Estimates, from a fitted model

For each compound: ML-estimated fundamental gap [eV]; ML-estimated average volume per atom [Å³]; ML-estimated dielectric constant ε_∞
Cu2Al2Se7: 1.44 22.8 7.8
K1.5Rb1.5CsO2: 2.50 24.9 3.3
Al0.96Cd0.01Sb0.99Te0.04: 1.65 29.1 10
La5Li3O30P6Ti3: 3.85 12.41 3.4
V0.7Ta0.3S2: 0.51 18.13 18
BaScAlS4: 3.26 24.2 5.0
Ca0.9Ba0.1CuO2: 1.52 12.53 6.1
As2Os0.92Ir0.08: 0.88 16.71 18
SnBi3SbTe6.65Se0.35: 0.24 32.5 34
C0.8N0.2 (No. 194): 3.37 10.55 4.7
Cu2.03Hg0.0208Zn1.0192Ge0.66Si0.31Se4: 1.47 21.6 8
In2Se2.54Te0.46: 1.54 30.8 6.3
Ba0.9S0.1In2As2: 0.40 28.4 12
Ho2CuS4: 1.58 21.5 6.7
Cs2Zr0.97Hf0.03Se3: 1.89 36.8 4.7
LiAg3Si0.75Ti0.25Te4: 1.14 27.7 7.8
SrFe(GeS3)2: 1.82 22.1 5.5
La6C4S7O8: 3.42 17.68 4.6
MgNi3O4: 3.85 9.18 4.5
Ho3InSe6 (No. 58): 1.63 25.7 7.5
CsDyHgS3: 3.11 27.7 5.2
Cu2NiGeSe4: 1.12 20.9 13
SrSbO2I: 3.23 22.4 4.3
TiNiW0.0266Mo0.0014O3 (No. 148): 2.46 10.07 5.2